Estimated by a model fitted to DFT

formula & method & remark & W$_{sep}$ [J m-2] \\
\hline
AgAlS$_{2}$ (101) grown on PdSe (001) & estimated r2SCAN+rVV10 & - & 0.89 \\
Hf (0001) grown on TaIrTe$_{4}$ (001) & estimated r2SCAN+rVV10 & - & 1.7 \\
TiB$_{2}$ (0001) grown on LaB$_{6}$ (111) & estimated r2SCAN+rVV10 & - & 4.32 \\
Pd$_{2}$Si (10$\bar{1}$0) grown on NaI (110) & estimated r2SCAN+rVV10 & this method failed a lab check: work of separation & 0.71 \\
Rh (111) grown on SnO$_{2}$ (101) & estimated r2SCAN+rVV10 & this method failed a lab check: work of separation & 2.1 \\
Hf (0001) coating on NaCl (001) (rock salt type) & estimated r2SCAN+rVV10 & this method failed a lab check: a work of adhesion's change between two substrates & 0.54 \\
TiTe$_{2}$ (0001) grown on MoO$_{3}$ (100) & estimated r2SCAN+rVV10 & this method failed a lab check: work of separation & 0.22 \\
ScPt (110) grown on SrF$_{2}$ (110) & estimated r2SCAN+rVV10 & this method failed a lab check: work of separation & 0.78 \\
Fd-3m MgSc2S4(110) on Fm-3m KCl(110) & estimated r2SCAN+rVV10 & - & 0.58 \\
FeB (001) grown on BeSe (110) & estimated r2SCAN+rVV10 & this method failed a lab check: work of separation & 0.74 \\
orthorhombic BiVO$_{4}$ (010) grown on cubic LaAlO$_{3}$ (110) & estimated r2SCAN+rVV10 & - & 1.59 \\
CuAl (001) grown on Xe (100) & estimated r2SCAN+rVV10 & this method failed a lab check: work of separation & 0.25 \\
Cd(0001) on HfO2(−111) (baddeleyite structure) & estimated r2SCAN+rVV10 & this method failed a lab check: a work of adhesion's change between two substrates & 0.61 \\
Fd-3m YIr2(100) on F-43m SiGe(110) & estimated r2SCAN+rVV10 & this method failed a lab check: work of separation & 3.42 \\
P63/mmc WB2(0001) on Fd-3m C(110) & estimated r2SCAN+rVV10 & this method failed a lab check: work of separation & 6.19 \\
GaAs (110) grown on CuInS$_{2}$ (101) & estimated r2SCAN+rVV10 & - & 0.77 \\
ZrRu (111) grown on TlI (001) & estimated r2SCAN+rVV10 & this method failed a lab check: work of separation & 1.63 \\
YPd$_{3}$ (100) grown on YSb (100) & estimated r2SCAN+rVV10 & - & 2.4 \\
ilmenite-type CaSnO$_{3}$ (0001) grown on CdTe (111)A & estimated r2SCAN+rVV10 & - & 0.67 \\
TiSi (001) grown on TeO$_{2}$ (110) & estimated r2SCAN+rVV10 & this method failed a lab check: work of separation & 2.35 \\
Fm-3m Pd(110) on Pm-3m TlBr(110) & estimated r2SCAN+rVV10 & this method failed a lab check: work of separation & 1.54 \\
La(001) on Zr-ended CaZrO3(010) (orthorhombic perovskite structure) & estimated r2SCAN+rVV10 & this method failed a lab check: a work of adhesion's change between two substrates & 1.48 \\
ZrTe (10$\bar{1}$0) grown on CoAsS (010) & estimated r2SCAN+rVV10 & this method failed a lab check: work of separation & 1.33 \\
Nb$_{6}$C$_{5}$ (11$\bar{1}$) grown on Mo$_{2}$C (010) & estimated r2SCAN+rVV10 & - & 4.59 \\